compound & space group & system & functional & remark & result \\
\hline
FeRh3 & P-421c & (001) surface & ML-DFT-r2SCAN & - & work function Φ 4.7 eV \\
Li5TiAs3 & P21/c & - & ML-DFT-r2SCAN & - & CBM effective mass 1.7 m_e \\
In(110) grown on ScTe(10$\bar{1}$1) & - & - & ML-r²SCAN+rVV10 & this method failed a lab check & work of separation 1.4 J/m² \\
SnTiCa$_{2}$Si$_{2}$O$_{10}$ & P$\bar{1}$ & Ca-site Pr (Pr$_{\mathrm{Ca}}$) & ML-r²SCAN with HSE06 band edges & further charges may be stable; 4f levels left out & (+/0) charge transition level above the VBM 3.9 eV \\
Sn$_{2}$Zn$_{2}$AsP$_{3}$ & C2 & - & ML-r²SCAN+rVV10, averaged at 300 K & - & ⟨m$_{h}$*⟩ 0.4 m_e \\
HfPdAu$_{2}$ intermetallic & Pmmn & - & ML-DFT-r2SCAN & - & shear elastic modulus 54 GPa \\
amorphous SiO$_{2}$/HfO$_{2}$ gate stack with 75% Sc–25% P oxide dipole layer & - & - & ML-DFT-r2SCAN & a learned potential made the glass; this method failed a lab check; the HfO2 is largely crystalline & V$_{th}$ shift -0.20 V \\
Fe$_{3}$CuY$_{3}$CaSi$_{4}$ (001) & Cmcm & - & ML-DFT-r2SCAN & - & surface energy γ 1.1 J/m² \\